Estimates, from a fitted model

# ML-estimated Poisson's ratio; ML-estimated Young's modulus [GPa]; ML-estimated melting point [kelvins]
Si$_{0.9}$Pd$_{0.1}$, 0.28, 139, 1099
In17 Ir10, 0.32, 139, 1497
S2Cl, 0.28, 13.4, 297
Co1 In5, 0.33, 64, 607
La$_{0.62}$Ho$_{2.38}$NbO$_7$, 0.27, 194, 2297
Co2 Sb2 Se1 Zn1 (F$\bar{4}$3m, #216), 0.26, 140, 1172
Ge1 N2 Sr1, 0.31, 129, 1807
Er$_{3.97}$Y$_{0.03}$NiCd, 0.29, 73, 1151